Task: estimate the ML-r2SCAN+rVV10 and r2SCAN result for GdAt₂Cl (C2/m, monoclinic).
Answer: hole Fröhlich parameter αh 2.7

Q: What does ML-r2SCAN give for Li₂ScAlP₃HO₁₂ (P1̄, triclinic)?
A: The hole Fröhlich parameter αh is 9.

Q: What does ML-r2SCAN give for VAsO4 (Pnna)?
A: The hole Fröhlich parameter αh is 3.

Q: What does ML-r2SCAN+rVV10 and r2SCAN give for BaMg2Sb2 (P-3m1)?
A: The hole Fröhlich parameter αh is 0.7.

Task: estimate the ML-r2SCAN result for NaNd₂NbO₆ (C2/m, monoclinic).
Answer: hole Fröhlich parameter αh 5

Task: estimate the ML-r2SCAN+rVV10 and r2SCAN result for Na₂Li₂Te₂AsN (P4₂mc, tetragonal).
Answer: hole Fröhlich parameter αh 1.8

Task: estimate the ML-r2SCAN result for Ba₂CdGe₂O₇ (R3̄, rhombohedral).
Answer: hole Fröhlich parameter αh 8

Task: estimate the ML-r2SCAN result for CaMnHf₂Se₆ (C2, monoclinic).
Answer: hole Fröhlich parameter αh 2.0